Estimates from a network trained on simulations for materials that may not exist (not calculations):

AlN (0001)A covered by Mo (100) was studied in ML-r²SCAN+rVV10 with HSE06 band edges (remark: this method failed a lab check), where its Schottky barrier Φn equals 2.75 eV.
Within ML-r²SCAN+rVV10 with HSE06 band edges, AgTcO4 (001) covered by Pt (111) (remark: this method failed a lab check) is found to have a Schottky barrier Φn of 0.47 eV.
Bi2Te2S (0001) covered by MgB2 (10-11) was studied in ML-r²SCAN+rVV10 with HSE06 band edges (remark: this method failed a lab check), where its Schottky barrier Φn equals -0.90 eV.
Within ML-r²SCAN+rVV10 with HSE06 band edges, AgCu2PS4 (110) covered by LaPd3 (110) (remark: this method failed a lab check) is found to have a Schottky barrier Φn of 1.46 eV.
Li3Sb (100) covered by Fe (100) was studied in ML-r²SCAN+rVV10 with HSE06 band edges (remark: this method failed a lab check), where its Schottky barrier Φn equals 0.40 eV.
CdZnTe2 (100) [zincblende (110)] covered by body-centered cubic W (100) was studied in ML-r²SCAN+rVV10 with HSE06 band edges (remark: this method failed a lab check), where its Schottky barrier Φn equals 0.44 eV.
Within ML-r²SCAN+rVV10 with HSE06 band edges, SrMnO3 (111) covered by LaRh (010) (remark: this method failed a lab check) is found to have a Schottky barrier Φn of 0.20 eV.
Within ML-r²SCAN+rVV10 with HSE06 band edges, AlN (10-10) covered by YSi (111) (remark: this method failed a lab check) is found to have a Schottky barrier Φn of 2.47 eV.
Within ML-r²SCAN+rVV10 with HSE06 band edges, GaBO3 (10-11) covered by ZrB2 (10-11) (remark: this method failed a lab check) is found to have a Schottky barrier Φn of 1.87 eV.
Within ML-r²SCAN+rVV10 with HSE06 band edges, Fm-3m Al(100) on R-3m KNdTe2(10-11) (remark: this method failed a lab check; 4f levels left out) is found to have a Schottky barrier Φn of 0.53 eV.
KLaS2 (10-14) covered by LaB6 (111) was studied in ML-r²SCAN+rVV10 with HSE06 band edges (remark: this method failed a lab check), where its Schottky barrier Φn equals 0.96 eV.
Within ML-r²SCAN+rVV10 with HSE06 band edges, NiO (100) covered by Pb (100) (remark: this method failed a lab check) is found to have a Schottky barrier Φn of 2.59 eV.
Within ML-r²SCAN+rVV10 with HSE06 band edges, ZnGeAs2 (110) covered by WN (10-10) (remark: this method failed a lab check) is found to have a Schottky barrier Φn of 0.56 eV.
Within ML-r²SCAN+rVV10 with HSE06 band edges, hexagonal BN (0001) covered by TbHg (110) (remark: this method failed a lab check; 4f levels left out) is found to have a Schottky barrier Φn of 1.40 eV.
Mg2Sn (110) covered by Ru (0001) was studied in ML-r²SCAN+rVV10 with HSE06 band edges (remark: this method failed a lab check), where its Schottky barrier Φn equals -0.06 eV.
SrS (100) covered by Au (100) was studied in ML-r²SCAN+rVV10 with HSE06 band edges (remark: this method failed a lab check), where its Schottky barrier Φn equals 1.43 eV.
Pnma Ni2Si(100) on Pm-3m Ca3BiN(100) was studied in ML-r²SCAN+rVV10 with HSE06 band edges (remark: this method failed a lab check), where its Schottky barrier Φn equals 0.89 eV.
Within ML-r²SCAN+rVV10 with HSE06 band edges, Im-3m Nb(110) on F-43m GaP(110) (remark: this method failed a lab check) is found to have a Schottky barrier Φn of 1.02 eV.
CdF2 (111) covered by YbIn (100) was studied in ML-r²SCAN+rVV10 with HSE06 band edges (remark: this method failed a lab check), where its Schottky barrier Φn equals 0.02 eV.
Within ML-r²SCAN+rVV10 with HSE06 band edges, NbBO4 (110) covered by PtAl (100) (remark: this method failed a lab check) is found to have a Schottky barrier Φn of 0.49 eV.
Cs2TeCl6 (100) covered by A15 W (111), fit 3 was studied in ML-r²SCAN+rVV10 with HSE06 band edges (remark: this method failed a lab check), where its Schottky barrier Φn equals 1.18 eV.
Fm-3m ZrN(100) on Pnna BiNbO4(100) was studied in ML-r²SCAN+rVV10 with HSE06 band edges (remark: this method failed a lab check), where its Schottky barrier Φn equals 0.76 eV.
SnO2 (100) covered by Y3Ge4 (001) was studied in ML-r²SCAN+rVV10 with HSE06 band edges (remark: this method failed a lab check), where its Schottky barrier Φn equals -0.61 eV.
I4/mmm TaNi2(001) on P63/mmc BaAgSb(0001) was studied in ML-r²SCAN+rVV10 with HSE06 band edges (remark: this method failed a lab check), where its Schottky barrier Φn equals 0.78 eV.
AlF3 (10-14) covered by hexagonal NbN (10-10) was studied in ML-r²SCAN+rVV10 with HSE06 band edges (remark: this method failed a lab check), where its Schottky barrier Φn equals 4.44 eV.
Cu2ZnSiTe4 (001) covered by ZrN (100) was studied in ML-r²SCAN+rVV10 with HSE06 band edges (remark: this method failed a lab check), where its Schottky barrier Φn equals 0.21 eV.
ZnWO4 (110) covered by NbRh3 (100) was studied in ML-r²SCAN+rVV10 with HSE06 band edges (remark: this method failed a lab check), where its Schottky barrier Φn equals 0.71 eV.
Within ML-r²SCAN+rVV10 with HSE06 band edges, GaSe (0001) (P63/mmc) covered by Re (10-10) (remark: this method failed a lab check) is found to have a Schottky barrier Φn of 0.69 eV.
Within ML-r²SCAN+rVV10 with HSE06 band edges, AlP (100) covered by ThN (100) (remark: this method failed a lab check) is found to have a Schottky barrier Φn of 0.51 eV.
Within ML-r²SCAN+rVV10 with HSE06 band edges, ZrOS (110) covered by Cu3Al (001) (remark: this method failed a lab check) is found to have a Schottky barrier Φn of 0.88 eV.
Within ML-r²SCAN+rVV10 with HSE06 band edges, AgAlO2 (10-10) covered by Pd (110) (remark: this method failed a lab check) is found to have a Schottky barrier Φn of 1.05 eV.
Within ML-r²SCAN+rVV10 with HSE06 band edges, LuPO4 (100) covered by SrTl (110) (remark: this method failed a lab check) is found to have a Schottky barrier Φn of 2.58 eV.